Neural-network predictions for possibly hypothetical materials:

Calculations on crystalline Ta3Mo/a-Al2O3, interfacial oxygen 2 nm⁻² with ML-r²SCAN (remark: a learned potential made the glass; this method failed a lab check) yield an effective metal work function of 4.05 eV.
Calculations on Al3Be/a-Al2O3 with ML-r²SCAN (remark: a learned potential made the glass; this method failed a lab check) yield an effective metal work function of 3.65 eV.
Calculations on crystalline MoMgC2 on amorphous ZrO2 with ML-r²SCAN (remark: a learned potential made the glass; this method failed a lab check) yield an effective metal work function of 3.71 eV.
With ML-r²SCAN, we obtain for Hf3Rh/a-ZrO2, interfacial oxygen 2 nm⁻² (remark: a learned potential made the glass; this method failed a lab check) an effective metal work function of 3.60 eV.
Calculations on Ta3Si/a-ZrO2 with ML-r²SCAN (remark: a learned potential made the glass; this method failed a lab check) yield an effective metal work function of 3.98 eV.
With ML-r²SCAN, we obtain for crystalline Mo3TiC4/a-ZrO2 (remark: a learned potential made the glass; this method failed a lab check) an effective metal work function of 4.24 eV.
Calculations on crystalline W3Rh on amorphous HfSiO4 with 2 O/nm² between them with ML-r²SCAN (remark: a learned potential made the glass; this method failed a lab check) yield an effective metal work function of 4.61 eV.
With ML-r²SCAN, we obtain for Ta3Ca/a-HfSiO4, interfacial oxygen 7 nm⁻² (remark: a learned potential made the glass; this method failed a lab check) an effective metal work function of 3.69 eV.
Calculations on crystalline Hf3TiC4/a-ZrO2 with ML-r²SCAN (remark: a learned potential made the glass; this method failed a lab check) yield an effective metal work function of 4.57 eV.
With ML-r²SCAN, we obtain for crystalline Ta3Mo/a-ZrO2 (remark: a learned potential made the glass; this method failed a lab check) an effective metal work function of 3.72 eV.
With ML-r²SCAN, we obtain for crystalline Ti3VN4 on amorphous SiO2 (remark: a learned potential made the glass; this method failed a lab check) an effective metal work function of 3.64 eV.
Calculations on crystalline MoScN2/a-HfSiO4, interfacial oxygen 4.5 nm⁻² with ML-r²SCAN (remark: a learned potential made the glass; this method failed a lab check) yield an effective metal work function of 5.27 eV.